Estimated by a model fitted to DFT

Task: estimate the ML-predicted HSE06 result for Ta on Zr's site next to Y on Hf's site in HfZrO4 (Pc) (an ordered alloy).
Answer: binding energy, neutral complex from neutral partners 4.35 eV

Q: What does ML-estimated HSE06 give for interstitial H next to interstitial N in zinc-blende ZnSe?
A: The binding energy (attraction positive) for H_i(+1) + N_i(0) → H_i–N_i(+1) is 0.84 eV.

Q: What does ML-predicted HSE06 give for the Fe_i defect and the Li-on-Al substitution side by side in alpha-Al2O3 (R-3c)?
A: The complex binding energy, Li_Al(-2) + Fe_i(+2) → Li_Al–Fe_i(0) is 2.62 eV.

Q: What does ML-predicted HSE06 give for interstitial C beside a Ca_Ga substitution in β-Ga2O3 (C2/m)?
A: The binding energy at E_F = the conduction band's bottom is 0.4 eV.

Task: estimate the estimated HSE06 result for a complex of beryllium at a tungsten site and a fluorine atom at an interstitial site in bulk 2H-WSe2.
Answer: energy lowering upon pairing, Be_W(0) + F_i(-1) → Be_W–F_i(-1) 0.65 eV

Task: estimate the estimated HSE06 result for a single O interstitial directly beside an extra Mn atom between lattice sites in diamond cubic Si (Fd-3m).
Answer: energy released by the reaction Mn_i(+1) + O_i(0) → Mn_i–O_i(+1) 0.83 eV

Q: What does ML-predicted HSE06 give for the first-neighbour pair formed by one F atom in place of a host Si atom and a single F interstitial in 4H-SiC?
A: The binding energy (positive if they attract) (F_Si(+1) + F_i(+1) → F_Si–F_i(+2)) is 3.82 eV.

Q: What does ML-predicted HSE06 give for Cl on S's site next to La on W's site in bulk 2H-WS2?
A: The fixed-charge binding energy (q = 0) is 1.09 eV.

Q: What does surrogate HSE06 give for Li occupying one Si site as a nearest neighbour of Hf on the Si sublattice in α-quartz SiO2 (P3221)?
A: The complex binding energy with E_F at mid-gap is 1.34 eV.

Task: estimate the ML-estimated HSE06 result for the C_i-Ga_i pair in wurtzite GaN.
Answer: energy lowering upon pairing, C_i(0) + Ga_i(+1) → C_i–Ga_i(+1) 2.34 eV

Task: estimate the ML-estimated HSE06 result for the first-neighbour pair formed by a single W atom replacing Al and Ti occupying one Al site in wurtzite AlN.
Answer: fixed-charge binding energy for Ti_Al(+1) + W_Al(+2) → Ti_Al–W_Al(+3) -1 eV

Q: What does estimated HSE06 give for In in place of one Ga atom paired with Zr at a Ga site in zinc-blende GaAs (F-43m)?
A: The binding energy when E_F lies at the conduction band's bottom is 0 eV.

Task: estimate the ML-predicted HSE06 result for Fe on the In site paired with substitutional N on the O sublattice in crystalline InGaZnO4, with Ga and Zn ordered in rows.
Answer: binding energy when E_F lies at mid-gap 0.17 eV

Task: estimate the surrogate HSE06 result for one P atom in place of a host Hf atom next to interstitial F in polar orthorhombic HfO2.
Answer: pair binding energy for a Fermi level at mid-gap 0.87 eV

Task: estimate the surrogate HSE06 result for strontium replacing a molybdenum atom beside a chlorine atom occupying a sulfur site in 2H-MoS2.
Answer: binding energy (positive if they attract) (Cl_S(+1) + Sr_Mo(-1) → Cl_S–Sr_Mo(0)) 1.23 eV

Task: estimate the estimated HSE06 result for a complex of copper replacing an indium atom and a nitrogen interstitial in CuAu-I ordered InGaAs2 (P-4m2) (an ordered alloy).
Answer: binding energy (positive if they attract) (Cu_In(-1) + N_i(+1) → Cu_In–N_i(0)) 0.99 eV

Task: estimate the ML-HSE06 result for an interstitial Co atom and substitutional P on the Si site on neighbouring sites in hafnon, HfSiO4.
Answer: binding energy of the 0 complex 1.61 eV

Q: What does ML-estimated HSE06 give for the O vacancy as a nearest neighbour of the K-on-La substitution in rhombohedral LaAlO3?
A: The stabilization energy of the pair in K_La(-2) + v_O(+2) → K_La–v_O(0) is 0.83 eV.

Task: estimate the surrogate HSE06 result for Ti occupying one C site directly beside Ge occupying one C site in C (Fd-3m).
Answer: binding energy evaluated at the valence band's top 0.01 eV

Q: What does ML-predicted HSE06 give for the Al_Ge-Na_i pair in zinc-blende SiGe (F-43m) (an ordered alloy)?
A: The complex binding energy, Al_Ge(-1) + Na_i(+1) → Al_Ge–Na_i(0) is 0.45 eV.

Q: What does ML-predicted HSE06 give for the nearest-neighbour configuration of Ca on the B sublattice and the Si-on-N substitution in bulk hexagonal BN?
A: The binding energy evaluated at mid-gap is 2.29 eV.

Task: estimate the ML-HSE06 result for a complex of arsenic at a calcium site and tellurium substituting for fluorine in fluorite CaF2.
Answer: charge-conserving binding energy for As_Ca(+3) + Te_F(+3) → As_Ca–Te_F(+6) -0.61 eV

Q: What does ML-estimated HSE06 give for Be on Ga's site next to interstitial Na in zinc-blende GaP?
A: The binding energy in the neutral charge state is 2.73 eV.

Task: estimate the ML-estimated HSE06 result for Br on O's site next to interstitial O in bixbyite In2O3 (Ia-3).
Answer: neutral complex dissociation energy 0.45 eV